Estimates, from a fitted model

# ML-estimated elastic constant C13 [GPa]; ML-estimated Vickers hardness [HV]
Y₀.₀₅Hf₀.₉₅Au intermetallic is 112 440
molybdenum phosphide Mo₅P₃ is 180 1200
potassium mercury fluoride K₂HgF₄ is 23.7 90